Machine-learning estimates, not calculations

| Crystal | Theory | Remark | Work of separation [J m-2] |
|---|---|---|---|
| TaN(11-20) (P-6m2) deposited on Zr(0001) | ML-r2SCAN+rVV10 | - | 4.41 |
| TiIr3(110) deposited on GdScO3(110) | ML-r2SCAN+rVV10 | this method failed a lab check: work of separation | 2.13 |